{"compound": "hexagonal Nb4AuB2S(10-10) slab", "space_group": "P-6m2", "method": "ML-r2SCAN meta-GGA", "surface energy per unit area [J m⁻²]": 2.02}
{"compound": "amorphous As86Sr14 oxynitride with 10% N", "method": "ML-HSE06 hybrid DFT", "remark": "a learned potential made the glass", "predicted bandgap with tail states [eV]": 3.79}